Machine-learning estimates, not calculations

With estimated r2SCAN+rVV10, we obtain for the PtSn(10-10) (P6_3/mmc)/AgAlS2(110) (I-42d) interface (remark: this method failed a lab check: work of separation) a work of separation of 0.8 J/m².
Calculations on the FeAl3Si2(001) (Pbcn)/SrN6(001) (Fddd) interface with estimated r2SCAN+rVV10 (remark: this method failed a lab check: work of separation) yield a work of separation of 1.1 J/m².
Calculations on the Na3OCl(110) (Pm-3m)/La2Hf2O7(110) (Fd-3m) interface with estimated r2SCAN+rVV10 yield a work of separation of 0.9 J/m².
With estimated r2SCAN+rVV10, we obtain for the LaPb3(111) (Pm-3m)/Ti5Al2C3(0001) (R-3m) interface a work of separation of 2.7 J/m².
Calculations on the ErMg(100) (Pm-3m)/SbI3(0001) (R-3) interface with estimated r2SCAN+rVV10 (remark: this method failed a lab check: work of separation) yield a work of separation of 2.3 J/m².
With estimated r2SCAN+rVV10, we obtain for the MgB2(10-11) (P6/mmm)/Ti3AlC(100) (Pm-3m) interface a work of separation of 3.4 J/m².
With estimated r2SCAN+rVV10, we obtain for the NiSb2(010) (Pnnm)/SiO2(10-10) (P3_221) interface (remark: this method failed a lab check: work of separation) a work of separation of 1.6 J/m².
Calculations on the WTe2(001) (Pmn2_1)/Pb3O4(100) (Pbam) interface with estimated r2SCAN+rVV10 (remark: this method failed a lab check: work of separation) yield a work of separation of 0.3 J/m².
With estimated r2SCAN+rVV10, we obtain for Cmcm HfGe2(001) on Fm-3m YH2(110) a work of separation of 1.8 J/m².
Calculations on P4132 Mo3Al2C(100) on I41/a HfGeO4(001) with estimated r2SCAN+rVV10 (remark: this method failed a lab check: work of separation) yield a work of separation of 2.1 J/m².
With estimated r2SCAN+rVV10, we obtain for the NbRu(110) (P4/mmm)/CaSe(100) (Fm-3m) interface (remark: this method failed a lab check: work of separation) a work of separation of 1.5 J/m².
Calculations on the FePt(101) (P4/mmm)/Ir3Si(110) (I4/mcm) interface with estimated r2SCAN+rVV10 yield a work of separation of 4.3 J/m².
With estimated r2SCAN+rVV10, we obtain for the LaNbO4(22-1) (C2/c)/InSe(0001) (P6_3/mmc) interface a work of separation of 0.5 J/m².
With estimated r2SCAN+rVV10, we obtain for the CuSe2(010) (Pnnm)/Au(111) (Fm-3m) interface a work of separation of 1 J/m².
With estimated r2SCAN+rVV10, we obtain for Pnna GeAsSe(001) on Pca21 HfO2(100) a work of separation of 0.5 J/m².
Calculations on Im-3m K(111) on P63/mmc Tc(0001) with estimated r2SCAN+rVV10 yield a work of separation of 1.2 J/m².